Estimates, from a fitted model

compound | ML-estimated volume per atom V₀ [Å³/atom]
GdAsO3 is 13.58
Cs2GeSe3 is 37.7
CuPHO3 is 11.54
Rb2SrTa2O7 is 15.13
Ti3Tl2OF12 is 14.58
CsAsP2Se6 is 28.9
CrGa2H8Se4Cl5 is 19.27
NdCuGe is 20.6
Mg6Bi6Se13S2 is 24.9
La2Be2SiNi3O10 is 10.70
RbPrPbS3 is 29.2
Cu8Ge5P8C4S16 is 19.27
Ce3RuO6F3 is 13.23
Rb2KFeC6N6 is 19.40
Tl2SiZnTe4 (I-42m) is 30.1
Fe0.7Cd0.04Mg0.16Mn0.1O2H2 is 8.39
K3Y3TiS8 is 25.4
CoCuHg2 is 15.71
C12H13Fe2FO6S2 is 11.46
Ce3Ge3Br2 is 26.3
ErH2BrO2 is 12.71
PbTbO(ClO4) (P-1) is 15.63
Ca10Fe4BP5O30 is 11.79
AlRuSbO6 is 10.31
RbAs(NaO2)2 is 15.48
AuAsSe4 is 26.3
K2CoAs4H12C2O14 is 11.56
SmFeSeF is 17.65
Na4Ni7As6O24 is 11.66
CsHo2Cu3S5 is 21.2
Fe2Nb2C is 12.60
Mg0.39Mn0.61GeN2 is 11.90